{"compound": "CoTcO3", "space_group": "R3c", "system": "absolute temperature 300 K", "method": "ML-r2SCAN", "lattice contribution to thermal conductivity in the isotopically pure limit [W m⁻¹ K⁻¹]": 14}
{"compound": "CaZnAsF", "space_group": "P-3", "system": "absolute temperature 300 K", "method": "ML-r2SCAN", "lattice contribution to thermal conductivity in the isotopically pure limit [W m⁻¹ K⁻¹]": 3.0}